Neural-network predictions for known or invented materials (not first-principles results).

ML-r²SCAN+rVV10 gives a-Ga21Ge32Sb8Te39 (remark: a learned potential made the glass) a ρ of 5.5 g/cm³. ML-HSE06 gives orthorhombic TiSn7O16 in No. 71 an ε_∞ of 4.1. ML-r²SCAN+rVV10 gives amorphous Se19Sn12Nb69 (remark: a learned potential made the glass) a Young's modulus of elasticity of 111 GPa. an ML model of the study of adsorption in HSE06+D4 (starting from r²SCAN's structures) predicts that the (100) surface plane of monoclinic Nd3Pd5Sn5 in No. 12 has an adsorption energy of carbon from HSE06 with the D4 dispersion correction of 3.2 eV. ML-r²SCAN+rVV10 gives BL Ga2SeTe (remark: this method failed a lab check) a reversible work of separation per unit interface area of 0.24 J m-2. ML-r2SCAN predicts that Sr4Mg8Be3InCo9 in I4/mmm has a Drude plasma energy ħΩ_p of 2.2 eV. ML-HSE06, on the structure from r²SCAN+U predicts that triclinic NbInPbWO8 in No. 1 has a high-frequency dielectric constant (HSE06) of 4.8. ML-HSE06 predicts that rhombohedral Ca15Ti16SnO48 in No. 146 has a formation enthalpy of -3.2 eV atom⁻¹.